Crystal & Space group & Theory & Electron-phonon resistivity at 300 K [uOhm cm] \\
\hline
Zr$_{4}$Se$_{3}$O & Cmmm & ML-r²SCAN & 81 \\
Mg$_{3}$Zr$_{2}$Ge$_{3}$Ir$_{3}$ & C2 & ML-r²SCAN & 88 \\